Estimates, from a fitted model

# ML-estimated melting point [K]; ML-estimated formation enthalpy [eV/at.]; ML-estimated Debye characteristic temperature [K]
intermetallic Sr7Ta13 1780, 0.18, 184
molybdenum tin sulfide (MoSnS4) 1151, -0.60, 254
Br4 S1 308, -0.13, 116
O2 Se1 Y2 2341, -3.57, 415
Br3 Cl1 La1 Na1 872, -2.27, 184
I2 O7 465, -0.14, 275
Br6 K3 Pr1 914, -2.13, 145
aluminum bismuth oxide (Al5Bi3O12) 1682, -2.58, 465
intermetallic ZrMgAg 1176, -0.17, 271
intermetallic Ho26In9Co8 (P4/mbm) 1185, -0.44, 214
Cs2Sb2Os 1082, -0.31, 121
intermetallic NaPd 981, -0.16, 242
gadolinium manganese hydride (Gd2Mn3H12) 1133, -0.35, 447
Br1 N1 O1 263, 0.08, 148
GaSr 1105, -0.45, 232
SAu 858, -0.04, 143
cubic Cs2ZrI6 1022, -1.47, 107
intermetallic SrPd12 1731, -0.14, 270
TiAs2 1522, -0.71, 442
ytterbium phosphide (Yb6P5) 1977, -1.43, 260
Ge1 La12 Se20 1770, -2.11, 243
Ba1 Co1 O6 Si2 1638, -2.89, 435
intermetallic FeIn 1209, 0.02, 284
rubidium bismuth oxide (Rb2Bi8O13) 1086, -1.33, 199
intermetallic Li2Eu 631, -0.03, 176
sodium praseodymium chloride (Na3PrCl6) (Fm-3m) 865, -2.33, 229
thallium tin iodide (TlSnI3) 575, -0.58, 110
Ag3 B6 Te13 V1 913, -0.05, 166
iron europium oxide (Fe8Eu3O15) 1694, -2.15, 431
PrZn2 (Imma) 1171, -0.40, 224
yttrium silicide (YSi3) 1356, -0.43, 468
I21 Pt3 Rb3 Sb2 587, -0.54, 105